Learned estimates of DFT results for known or invented materials (not simulated directly):

With ML-r2SCAN+rVV10 and r2SCAN, we obtain for IrO₆H₃ (space group R3̄c, no. 167) a max. polar LO freq. of 3459 1/cm.